Estimates, from a fitted model

Each compound, then its ML-estimated second-order elastic constant C11 [GPa]
Sr1.98Ba0.02ScCoO5: 182
LaSn$_{2}$: 94
Mg0.61Be0.39O: 343
Ca$_{7}$Si$_{2}$N$_{2}$O$_{8}$: 176
GdNi$_{3}$RhO$_{6}$: 280
Sr$_{2}$SbF$_{7}$: 89
Ca2.99Mg0.01Fe1.98Al0.02Si3O12: 285
K0.2Rb0.8Cl: 37.4